Provenance: each value below was estimated by a machine-learned model emulating the named method, and none was calculated or measured. Some random noise has been added.

Q: What is the ML-estimated hybrid DFT (HSE06) E_bind (> 0 is attractive) for neutral defects for the germanium vacancy neighboring a scandium interstitial in zinc-blende Si0.5Ge0.5 (ordered alloy)? A: 2.8 eV.
The short answer is that the ML-estimated hybrid DFT (HSE06) association energy (isolated defects minus complex) for neutral pair from neutral constituents for an interstitial tantalum atom next to an interstitial tantalum atom (Ta_i–Ta_i) in zinc-blende SiGe (ordered alloy) is 0.9 eV.
With the ML-estimated hybrid DFT (HSE06) functional, the interstitial-to-cluster binding energy for a vacancy whose nearest neighbours include two C in Ge after capturing an interstitial C atom (remark: all defects neutral) works out to 5.28 eV.
Q: What is the ML-estimated hybrid DFT (HSE06) interstitial trapping energy for the vacancy-centred CV cluster in α-Ge with one Al atom in an interstitial position attached (remark: all defects neutral)? A: 5.92 eV.
For the binding energy (positive if they attract) (between neutral defects) of the Na_Ge-Mg_Ge complex in zinc-blende Si0.5Ge0.5 (ordered alloy structure), ML-estimated hybrid DFT (HSE06) yields 1.43 eV.
The ML-estimated hybrid DFT (HSE06) result for the incremental interstitial binding energy of the Pd_i defect added to a vacancy whose nearest neighbours include one Sn in Si (remark: all defects neutral) is 3.0 eV.
The short answer is that the ML-estimated hybrid DFT (HSE06) association energy (neutral defects, positive = bound) for the Be–O complex (Be_Si–O_Ge) in zinc-blende Si0.5Ge0.5 (F-43m, ordered arrangement of the alloy atoms) is about 2.2 eV.
